Surrogate-model predictions

Calculations on interstitial H next to the Cu interstitial in Si-I with ML-estimated HSE06 yield a neutral-state association energy of 1.68 eV.

Calculations on a complex of a N atom occupying an O site and a N_i interstitial in monoclinic HfO2 with ML-predicted HSE06 yield a binding energy evaluated at the conduction band's bottom of -0.56 eV.